Surrogate-model predictions

surrogate HSE06 run on monoclinic HfO2 (P21/c), nearest-neighbor pair of a Fe atom at an interstitial site and a missing O atom (remark: shallow levels aren't counted) finished: +3/+2 thermodynamic level (from VBM) = 2.75 eV